Machine-learning estimates, not calculations

film of Ti3B4(001) on LuNbO4(110) by surrogate r²SCAN+rVV10 (remark: this method failed a lab check: work of separation) → work of separation 1.4 J/m²
film of ZnAl2O4(100) on LaOCl(001) by surrogate r²SCAN+rVV10 → work of separation 1.4 J/m²
film of InPS4(100) on RbNdS2(10-14) by surrogate r²SCAN+rVV10 → work of separation 0.3 J/m²
film of TaTe2(20-1) on Fe4N(100) by surrogate r²SCAN+rVV10 → work of separation 1.7 J/m²
film of HfN(100) on Ti2AlN(10-10) by surrogate r²SCAN+rVV10 → work of separation 1.4 J/m²
Pm-3m Sc3InN(110) on Pm-3m SmRh(111) by surrogate r²SCAN+rVV10 → work of separation 2.9 J/m²
film of FeNi3(110) on Sb2Se3(100) by surrogate r²SCAN+rVV10 (remark: this method failed a lab check: work of separation) → work of separation 2.2 J/m²
film of Al4C3(0001) on AuBr(001) by surrogate r²SCAN+rVV10 → work of separation 0.3 J/m²